Calculated results with some random noise added

Task: estimate the approximate HSE06 result for In on Hf's site in ferroelectric orthorhombic HfO2 (remark: some electrons of In_Hf(-3) may be the host's own; the host may rearrange around In_Hf(-3)).
Answer: -1/-3 charge-state transition energy above the VBM 5.6 eV

Q: What does approximate HSE06 give for a nearest-neighbor pair of an Al vacancy and Ge at an Al site in alpha-Al2O3 (space group R-3c) (remark: Ge_Al–v_Al(-4) may not be converged; Ge_Al–v_Al can rearrange into a lower defect)?
A: The -2/-4 ionization level above the VBM is 6.6 eV.

Q: What does approximate HSE06 give for a complex of Sc at a site normally held by Si and Mg on the Si sublattice at nearest-neighbour separation in 4H-SiC?
A: The fixed-charge binding energy (q = -1) is 0.44 eV.